film of Al3Nb on a-Al2O3
functional: ML-r2SCAN
remark: a learned potential made the glass
work per unit area to separate the interface without relaxation: 1.5 J/m^2

film of crystalline TlZrN2 on a-Al2O3
functional: ML-r2SCAN
remark: a learned potential made the glass
work per unit area to separate the interface without relaxation: 1.4 J/m^2

film of crystalline TaWN2 on a-HfO2, interfacial oxygen 7 nm⁻²
functional: ML-r2SCAN
remark: a learned potential made the glass
work per unit area to separate the interface without relaxation: 4.3 J/m^2

film of crystalline IrAlN2 on a-HfSiO4
functional: ML-r2SCAN
remark: a learned potential made the glass
work per unit area to separate the interface without relaxation: 1.6 J/m^2